Approximate values from a learned model for possibly hypothetical materials (not simulated directly):

ML-HSE06 + spin-orbit coupling run on InAs0.25P0.75/In0.625Al0.375As on GaSb(001) (remark: this method failed a lab check) finished: band offset VBM(InAs₀.₂₅P₀.₇₅) − VBM(In₀.₆₂₅Al₀.₃₇₅As) = -0.10 eV
ML-HSE06 + spin-orbit coupling run on interface of AlSb with In₀.₈₁₂₅Al₀.₁₈₇₅As₀.₉₃₇₅P₀.₀₆₂₅ on a (001) InAs substrate (remark: this method failed a lab check) finished: band offset VBM(AlSb) − VBM(In₀.₈₁₂₅Al₀.₁₈₇₅As₀.₉₃₇₅P₀.₀₆₂₅) = 0.30 eV
ML-HSE06 + spin-orbit coupling run on interface of In₀.₆₈₇₅Al₀.₃₁₂₅As₀.₈₇₅P₀.₁₂₅ with InₓAl₁₋ₓAs (x = 0.8125) on a (110) InP substrate (remark: this method failed a lab check) finished: band offset VBM(In₀.₆₈₇₅Al₀.₃₁₂₅As₀.₈₇₅P₀.₁₂₅) − VBM(In₀.₈₁₂₅Al₀.₁₈₇₅As) = -0.18 eV
ML-HSE06 + spin-orbit coupling run on interface of InₓGa₁₋ₓAs (x = 0.875) with InAs₁₋ₓSbₓ (x = 0.1875) on a (110) GaSb substrate (remark: this method failed a lab check) finished: band offset VBM(In₀.₈₇₅Ga₀.₁₂₅As) − VBM(InAs₀.₈₁₂₅Sb₀.₁₈₇₅) = -0.19 eV